* rhombohedral SrCa$_{2}$Pd$_{8}$Pt (#166): ML-r2SCAN meta-GGA plasma frequency 2.93 eV
* orthorhombic Ti$_{4}$GaB$_{7}$ (#63): ML-r2SCAN meta-GGA plasma frequency 3.19 eV
* hexagonal YMg$_{7}$ (#187): ML-r2SCAN meta-GGA plasma frequency 4.25 eV
* tetragonal Os$_{5}$AlSi$_{4}$ (#123): ML-r2SCAN meta-GGA plasma frequency 6.08 eV
* Rb2Sc2Sb2S (I4/mmm): ML-r2SCAN+rVV10 plasma frequency 1.23 eV
* rhombohedral Mg$_{2}$CuZn$_{3}$ (#166): ML-r2SCAN meta-GGA plasma frequency 6.62 eV
* tetragonal BaScRu (#129): ML-r2SCAN+rVV10 plasma frequency 2.93 eV
* hexagonal Gd$_{2}$Co$_{3}$Ge$_{4}$ (#174): ML-r2SCAN meta-GGA plasma frequency 2.11 eV
* rhombohedral CsIn$_{3}$Sb$_{3}$Pt$_{6}$Pb$_{4}$ (#146): ML-r2SCAN meta-GGA plasma frequency 2.72 eV
* trigonal NiCoAsO$_{6}$ (#163): ML-r2SCAN+U plasma frequency 1.43 eV
* Ta5MoMn4 (P4/mmm): ML-r2SCAN meta-GGA plasma frequency 4.50 eV
* rhombohedral Hf$_{2}$VN$_{4}$ (#160): ML-r2SCAN meta-GGA plasma frequency 1.45 eV
* monoclinic Sc$_{5}$Rh$_{2}$ (#15): ML-r2SCAN meta-GGA plasma frequency 1.77 eV
* hexagonal SrAl$_{7}$ZnFeAg$_{2}$ (#187): ML-r2SCAN meta-GGA plasma frequency 3.82 eV
* monoclinic Zr$_{6}$AuCu$_{3}$ (#11): ML-r2SCAN meta-GGA plasma frequency 2.05 eV
* Y3Lu9AlZn4Ge3 (R-3m): ML-r2SCAN meta-GGA plasma frequency 2.04 eV
* tetragonal AgGa$_{2}$Te$_{4}$ (#82): ML-r2SCAN+rVV10 plasma frequency 2.60 eV
* rhombohedral Ge$_{4}$InP$_{10}$ (#160): ML-r2SCAN meta-GGA plasma frequency 2.24 eV
* ScPd6Ga4 (P-6m2): ML-r2SCAN meta-GGA plasma frequency 3.79 eV
* cubic Ba$_{3}$Ti$_{6}$Sn$_{11}$Mo$_{9}$ (#215): ML-r2SCAN meta-GGA plasma frequency 1.44 eV
* tetragonal CaAgAs$_{2}$ (#124): ML-r2SCAN meta-GGA plasma frequency 4.56 eV
* orthorhombic Tl$_{2}$In$_{4}$SiSn$_{2}$P$_{4}$ (#66): ML-r2SCAN+rVV10 plasma frequency 2.25 eV
* Sc3RhPd2In3 (I4/mmm): ML-r2SCAN meta-GGA plasma frequency 3.63 eV
* orthorhombic Ge$_{3}$MoN$_{3}$ (#71): ML-r2SCAN meta-GGA plasma frequency 4.52 eV
* Pt2Au3In4Ge2 (Cmmm): ML-r2SCAN meta-GGA plasma frequency 5.72 eV
* hexagonal LiZr$_{6}$Al$_{24}$Au$_{2}$ (#187): ML-r2SCAN meta-GGA plasma frequency 3.18 eV
* orthorhombic Sc$_{3}$Ni$_{2}$Si$_{3}$ (#63): ML-r2SCAN meta-GGA plasma frequency 2.68 eV
* MgAu2Zn2Sc2 (C2/m): ML-r2SCAN meta-GGA plasma frequency 4.12 eV
* orthorhombic Sc$_{3}$Sb$_{2}$PPd$_{8}$Br$_{4}$ (#65): ML-r2SCAN meta-GGA plasma frequency 2.36 eV
* rhombohedral Co$_{3}$AuSi$_{6}$ (#166): ML-r2SCAN meta-GGA plasma frequency 5.21 eV
* tetragonal Ca$_{4}$Cu$_{15}$Sb$_{12}$Au$_{5}$ (#129): ML-r2SCAN meta-GGA plasma frequency 3.70 eV
* tetragonal ordered SnAs$_{0.75}$P$_{0.25}$ (#123): ML-r2SCAN meta-GGA plasma frequency 8.41 eV